Rough figures, taken from calculations and perturbed at random

Task: estimate the approximate hybrid DFT (HSE06) result for Sn on C's site next to interstitial H in C (Fd-3m).
Answer: donor level (+/0) above Ev 2.81 eV

Task: estimate the approximate hybrid DFT (HSE06) result for Fe on Ga's site next to P on N's site in wurtzite GaN (P63mc).
Answer: donor level (+/0) above Ev 0.66 eV

Task: estimate the approximate hybrid DFT (HSE06) result for a complex of an aluminum substitutional on hafnium and a magnesium substitutional on hafnium in HfO2 (hafnium oxide) (#29) (remark: the host may rearrange around Al_Hf–Mg_Hf(0); the host may rearrange around Al_Hf–Mg_Hf(-1)).
Answer: acceptor level (0/-) above Ev 1.4 eV